Estimates for ideal, clean interfaces

We ran estimated r2SCAN+rVV10 on tetragonal Sn(101)/cubic SrF2(110) (remark: this method failed a lab check: work of separation) and found that its work of separation is 0.29 J/m².
We ran estimated r2SCAN+rVV10 on Cmcm CaAg(001) on Pm-3m HoMg(110) and found that its work of separation is 1.56 J/m².